Machine-learning estimates, not calculations

Ti2AlN(0001) (P63/mmc) on top of YRh2(110) (Fd-3m) by estimated r2SCAN+rVV10 -> work of separation per unit area 4.6 J/m²